Cu2SiTe2Se (Cmc21), Y on Cu's site; an ML model of the study of a defect (r²SCAN, against HSE06's band edges) (remark: further charges may be stable); defect's formation energy in mid-gap, under the growth that favours it 3.04 eV
BeSb2Si (I-42d, tetragonal), point defect In_Si; an ML model of the study of a defect (r²SCAN, against HSE06's band edges) (remark: further charges may be stable); defect's formation energy in mid-gap, under the growth that favours it 0.13 eV
yttrium(III) oxide (Y2O3) (Ia-3, cubic), point defect H_i, under the most favorable growth conditions for the defect; ML-r²SCAN with HSE06 band edges (remark: further charges may be stable); formation energy with Fermi level in mid gap 0.97 eV
Cl3NbSe (P2/c, monoclinic), point defect Br_Cl, under the most favorable growth conditions for the defect; ML-r²SCAN+rVV10 with HSE06 band edges (remark: further charges may be stable); formation energy with Fermi level in mid gap 0.19 eV
Cs2Sc2Se6U (C2/m, monoclinic), point defect Mg_Sc; an ML model of the study of a defect (r²SCAN+rVV10, against HSE06's band edges) (remark: further charges may be stable); defect's formation energy in mid-gap, under the growth that favours it 0.22 eV
3C-aluminium nitride, point defect Si_Al; an ML model of the study of a defect (r²SCAN, against HSE06's band edges) (remark: further charges may be stable); defect's formation energy in mid-gap, under the growth that favours it -1.01 eV
neodymium metaborate (NdB3O6) (C2/c, monoclinic), point defect O_i, under the most favorable growth conditions for the defect; ML-r²SCAN with HSE06 band edges (remark: further charges may be stable); formation energy with Fermi level in mid gap 0.52 eV
Ca2N8Si5 (Pmn21, orthorhombic), point defect V_N, under the most favorable growth conditions for the defect; ML-r²SCAN with HSE06 band edges (remark: further charges may be stable); formation energy with Fermi level in mid gap 1.93 eV
zinc silicon diarsenide (ZnSiAs2) (I-42d, tetragonal), point defect Zn_Si, under the most favorable growth conditions for the defect; ML-r²SCAN with HSE06 band edges (remark: further charges may be stable); formation energy with Fermi level in mid gap 0.05 eV
distrontium silicide (Sr2Si) (Pnma, orthorhombic), point defect H_i, under the most favorable growth conditions for the defect; ML-r²SCAN with HSE06 band edges (remark: further charges may be stable); formation energy with Fermi level in mid gap 0.56 eV
MgTe2 (Pa-3), I on Te's site, in the growth that favours it most; ML-r²SCAN+rVV10 with HSE06 band edges (remark: further charges may be stable); formation energy with Fermi level in mid gap 1.33 eV
Na2BeCl4 (Pnma), interstitial H; an ML model of the study of a defect (r²SCAN, against HSE06's band edges) (remark: further charges may be stable); defect's formation energy in mid-gap, under the growth that favours it 2.36 eV
MgAl2H21C16N13 (Cc), Te on C's site; an ML model of the study of a defect (r²SCAN, against HSE06's band edges) (remark: further charges may be stable); defect's formation energy in mid-gap, under the growth that favours it 2.44 eV
ordered AlAs0.875Sb0.125 (F-43m, cubic), point defect Sb_As, under the most favorable growth conditions for the defect; ML-r²SCAN+rVV10 with HSE06 band edges (remark: further charges may be stable); formation energy with Fermi level in mid gap 0.11 eV
C6H4BO2Br (C2/c), B vacancy, in the growth that favours it most; ML-r²SCAN with HSE06 band edges (remark: further charges may be stable); formation energy with Fermi level in mid gap 3.78 eV
AlBeLa3S7 (P63, hexagonal), point defect Br_S, under the most favorable growth conditions for the defect; ML-r²SCAN with HSE06 band edges (remark: further charges may be stable); formation energy with Fermi level in mid gap -0.19 eV
Cu2MnSnTe4 (I-42m, tetragonal), point defect V_Mn, under the most favorable growth conditions for the defect; ML-r²SCAN with HSE06 band edges (remark: further charges may be stable); formation energy with Fermi level in mid gap 0.53 eV
AlSb3Sr3 (Cmce, orthorhombic), point defect La_Sr, under the most favorable growth conditions for the defect; ML-r²SCAN+rVV10 with HSE06 band edges (remark: further charges may be stable); formation energy with Fermi level in mid gap 0.34 eV
In2Se6Zn3 (R3, rhombohedral), point defect Eu_Zn, under the most favorable growth conditions for the defect; ML-r²SCAN+rVV10 with HSE06 band edges (remark: further charges may be stable); formation energy with Fermi level in mid gap 1.41 eV
Ag2GeMgSe4 (I-4, tetragonal), point defect Ti_Ge; an ML model of the study of a defect (r²SCAN+rVV10, against HSE06's band edges) (remark: further charges may be stable); defect's formation energy in mid-gap, under the growth that favours it 0.49 eV
Ba2CaO3 (P-3m1, trigonal), point defect I_O, under the most favorable growth conditions for the defect; ML-r²SCAN+rVV10 with HSE06 band edges (remark: further charges may be stable); formation energy with Fermi level in mid gap 0.88 eV
Mg4VS5 (I4/m), S vacancy, in the growth that favours it most; ML-r²SCAN+rVV10 with HSE06 band edges (remark: further charges may be stable); formation energy with Fermi level in mid gap 1.84 eV
SbSe2 (C2/m), F on Se's site, in the growth that favours it most; ML-r²SCAN+rVV10 with HSE06 band edges (remark: further charges may be stable); formation energy with Fermi level in mid gap 0.66 eV
BaSnSi2O6 (Cmcm), Si on Sn's site, in the growth that favours it most; ML-r²SCAN with HSE06 band edges (remark: further charges may be stable); formation energy with Fermi level in mid gap 3.46 eV
ordered Mg0.5Hg0.5Te0.75Se0.25 (C2, monoclinic), point defect V_Hg, under the most favorable growth conditions for the defect; ML-r²SCAN+rVV10 with HSE06 band edges (remark: further charges may be stable); formation energy with Fermi level in mid gap 1.47 eV
ZnTe (P6422), interstitial Ag; an ML model of the study of a defect (r²SCAN+rVV10, against HSE06's band edges) (remark: further charges may be stable); defect's formation energy in mid-gap, under the growth that favours it 1.01 eV
ordered AgAlSe1.5S0.5 (C2, monoclinic), point defect Ge_Al, under the most favorable growth conditions for the defect; ML-r²SCAN with HSE06 band edges (remark: further charges may be stable); formation energy with Fermi level in mid gap 0.62 eV
Ga2Si2O7 (P21/c), Y on Si's site, in the growth that favours it most; ML-r²SCAN with HSE06 band edges (remark: further charges may be stable); formation energy with Fermi level in mid gap 2.98 eV
zinc blende magnesium monosulfide, point defect Pr_Mg, under the most favorable growth conditions for the defect; ML-r²SCAN+rVV10 with HSE06 band edges (remark: further charges may be stable); formation energy with Fermi level in mid gap 0.62 eV
AgIrS2 (R-3m, rhombohedral), point defect V_S, under the most favorable growth conditions for the defect; ML-r²SCAN with HSE06 band edges (remark: further charges may be stable); formation energy with Fermi level in mid gap 2.01 eV
Zn3BeSe4 (P-43m), In on Zn's site, in the growth that favours it most; ML-r²SCAN with HSE06 band edges (remark: further charges may be stable); formation energy with Fermi level in mid gap 0.34 eV
BaBi2S4 (C2/c, monoclinic), point defect N_S, under the most favorable growth conditions for the defect; ML-r²SCAN+rVV10 with HSE06 band edges (remark: further charges may be stable); formation energy with Fermi level in mid gap 3.24 eV